Predictions of a model fitted to DFT for possibly hypothetical materials (not first-principles results)

* FeZrSc2C4 in Immm, orthorhombic: ML-r2SCAN room-temperature resistivity 48 μΩ·cm
* CuAu (101)/ScN (001) (rock salt type) stack: ML-r²SCAN+rVV10 with HSE06 band edges n-type Schottky barrier height 0.00 eV
* Sn (100)/ZnGa2O4 (001) (spinel type) stack: ML-r²SCAN+rVV10 with HSE06 band edges n-type Schottky barrier height 0.63 eV
* PbTc/a-Al2O3 gate stack: ML-r2SCAN (remark: a learned potential made the glass; this method failed a lab check) Φm,eff 4.11 eV
* monolayer PtSe2 on ZrSiTe: ML-r²SCAN+rVV10 with HSE06 band edges (remark: this method failed a lab check) n-type Schottky barrier height 0.95 eV
* VThN3 in Pba2, orthorhombic: ML-r2SCAN predicted band gap Eg 1.60 eV
* cubic RuAl (111)/rhombohedral KErS2 (0001) interface: ML-r²SCAN+rVV10 with HSE06 band edges (remark: this method failed a lab check; 4f levels left out) n-type Schottky barrier height 2.97 eV
* Gd6Cs2N2Po7 in C2/m, monoclinic: ML-r²SCAN+rVV10 average electron effective mass 1.03 mₑ
* Nb3TaCs4F24 in R-3, rhombohedral: ML-r2SCAN average electron effective mass 48 mₑ
* P-3m1 Ba3MgNb2O9(0001) on R-3 ScCl3(0001): ML-r²SCAN+rVV10 (remark: this method failed a lab check) separation work 0.33 J/m^2
* melt-quenched amorphous Sb63Se20S17 (at.%): ML-r²SCAN with HSE06's shift (remark: a learned potential made the glass; this method failed a lab check) predicted Tauc bandgap Eg 0.50 eV
* Li2SiSe3 in Cmc21: ML-HSE06 predicted band gap Eg 3.35 eV
* α-Mg3Sb2, substitutional C on the Sb site (C_{Sb}): ML-r²SCAN+rVV10 with HSE06 band edges (remark: further charges may be stable) transition level ε(−1/0) measured from the VBM 0.00 eV
* PaKOCl4 in C2/m, monoclinic: ML-r²SCAN+rVV10 effective hole mass 3.12 mₑ
* SrLi2La7S4F12 in Imm2: ML-r2SCAN formation energy from the elements -3.52 eV per atom
* BeBa3O4 in Cmmm, orthorhombic: ML-r2SCAN B0 78 GPa
* Al2CaBa2GeP in C2/m, monoclinic: ML-HSE06 predicted band gap Eg 0.00 eV
* Co2Ni8GeSb2Rh9 in Immm: ML-r2SCAN room-temperature resistivity 23.1 μΩ·cm
* Sr5Ge2Sb in I4/mcm, tetragonal: ML-r2SCAN B0 33.5 GPa
* Bi5Ag3InY3 in P-62m, hexagonal: ML-r²SCAN+rVV10, from the Fermi surface mean intraband plasma frequency 2.37 eV
* Fe3Ti4Te2As6 in P-3m1, trigonal: ML-optB86b-vdW predicted band gap Eg 0.00 eV
* CdSb2O6 in P42/mnm, tetragonal, substitutional In on the Cd site (In_{Cd}): ML-HSE06 (remark: further charges may be stable) transition level ε(−1/0) measured from the VBM 2.86 eV
* melt-quenched amorphous Sb79Te5S16 (at.%): ML-r²SCAN+rVV10 (remark: a learned potential made the glass) tensile modulus 28.5 GPa
* amorphous Zn63Ge26La11 oxide: ML-r²SCAN+rVV10 (remark: a learned potential made the glass) tensile modulus 83 GPa